ML estimates for possibly hypothetical materials

CrZnMnN in R-3m was studied in ML-r²SCAN, where its interband ε2 at 0.75 eV equals 38.3.
Sr2Pt3CuSb4 in P-4m2 was studied in ML-r²SCAN, where its interband ε2 at 0.75 eV equals 38.8.
Ru4In4Sc10Hf in R-3 was studied in ML-r²SCAN, where its interband ε2 at 0.75 eV equals 42.9.
In3IrHf3Ge2 in P-62m was studied in ML-r²SCAN, where its interband ε2 at 0.75 eV equals 33.4.
Within ML-r²SCAN, W3Cr in P2/m is found to have an interband ε2 at 0.75 eV of 44.4.
BiSnHf4N2 in P-6m2 was studied in ML-r²SCAN, where its interband ε2 at 0.75 eV equals 44.0.
Y11Co3BW4 in P6_3/mmc was studied in ML-r²SCAN, where its interband ε2 at 0.75 eV equals 41.6.
L21 GaHfNi2 was studied in ML-r²SCAN, where its interband ε2 at 0.75 eV equals 32.6.
Within ML-r²SCAN, Sc8As3Se4Te in R-3m is found to have an interband ε2 at 0.75 eV of 10.5.
Hf2Cu3Mg4 in Cmce was studied in ML-r²SCAN, where its interband ε2 at 0.75 eV equals 67.
InAu5 in Cmmm was studied in ML-r²SCAN, where its interband ε2 at 0.75 eV equals 31.4.
Within ML-r²SCAN, Y16LiSi31 in Fmm2 is found to have an interband ε2 at 0.75 eV of 46.7.
Within ML-r²SCAN, Ga12PdY4 in Im-3m is found to have an interband ε2 at 0.75 eV of 77.
Sb3AuMg2 in P4/mmm was studied in ML-r²SCAN, where its interband ε2 at 0.75 eV equals 36.3.
BrAu5 in P6/mmm was studied in ML-r²SCAN, where its interband ε2 at 0.75 eV equals 18.4.
Ag3IrBa4 in Pm was studied in ML-r²SCAN, where its interband ε2 at 0.75 eV equals 27.4.